Co3PtAl4(102) surface in P4/mmm, no. 123 | ML-r2SCAN | work function 4.67 eV
amorphous Sb55Si27Al18 oxide | ML-r2SCAN+rVV10 (remark: a learned potential made the glass) | Young's modulus 71 GPa